- Pm-3m YPd3(111) on C2/m BaBiO3(20-1): ML-r2SCAN+rVV10 (remark: this method failed a lab check) work of separation 2.3 J/m²
- P63/mmc Zn(0001) on P21/c La2Si2O7(011): ML-r2SCAN+rVV10 (remark: this method failed a lab check) work of separation 0.7 J/m²
- NbGa3 (001)/rhombohedral LaAlO3 (10-14) interface: ML-r2SCAN+rVV10 (remark: this method failed a lab check) work of separation 1.4 J/m²
- SiS2 (010)/K2Te (111) interface: ML-r2SCAN+rVV10 (remark: this method failed a lab check) work of separation 0.1 J/m²
- tetragonal MoO2 (100)/CrN (100) interface: ML-r2SCAN+rVV10 (remark: this method failed a lab check) work of separation 1.5 J/m²
- MoSi2 (001)/tetragonal YSi2 (103) interface: ML-r2SCAN+rVV10 (remark: this method failed a lab check) work of separation 2.2 J/m²
- I-4 ZnAl2Se4(100) on P6/mmm NbB2(10-11): ML-r2SCAN+rVV10 (remark: this method failed a lab check) work of separation 0.8 J/m²
- NiAl (110)/Si (110) interface: ML-r2SCAN+rVV10 (remark: this method failed a lab check) work of separation 2.7 J/m²